Estimates, from a fitted model

For each compound: ML-estimated linear coefficient of thermal expansion [10⁻⁶/K]; ML-estimated energy of formation [eV/atom]; ML-estimated heat conductivity [W/(m K)]
Al1.977Fe0.028Si0.4975Ge0.4975O5 | 5.7 -3.12 6.9
Gd3O6Rh | 9 -3.10 2.70
Ag4Hg2I11Na3 | 27 -0.61 0.230
Ca4Lu3NdO10 (Cm) | 10 -3.58 1.54
AuClS | 27 -0.19 1.35
B2Ca3Cr4Ge3O18 | 7.7 -2.57 3.25
C4Nd4Si | 9 -0.50 4.76
tricobalt nitride (Co3N) | 12 0.03 6.7
In1.917Dy0.06Fe0.028Si0.995O5 | 7.3 -2.41 4.15
Ca2Si2PbO8 | 9 -2.81 2.07
ErBr4I | 29 -1.37 0.63
Ce5Mg18Si13 | 14 -0.42 2.46
Ti0.62Nb0.38 | 9 -0.03 12.6
Cd0.73Ag3.27 | 20 -0.03 245
CoNb2S4Se2 | 13 -0.91 4.66
PrSi6 | 8 -0.20 12.9